Surrogate-model predictions

Crystal	Space group	Case	Functional	Result
monoclinic Ga2O3	-	substitutional Li on the Ga site directly beside the V_Ga defect	ML-predicted HSE06	energy gain upon Li_Ga(+1) + v_Ga(+1) → Li_Ga–v_Ga(+2) 1.03 eV
rutile SnO2	-	C_i interstitial beside zirconium on the tin site	surrogate HSE06	binding energy (positive if they attract) (Fermi level at the conduction band's bottom) 0.49 eV
HfZrO4	Pc	complex of one Br atom in place of a host O atom and interstitial Li at nearest-neighbour separation, an ordered alloy	estimated HSE06	complex binding energy for total charge +4 -0.22 eV
quartz-type GeO2	-	nearest-neighbor pair of Sc replacing a Ge atom and La at a Ge site	ML-predicted HSE06	pair binding energy at total charge -1 0.73 eV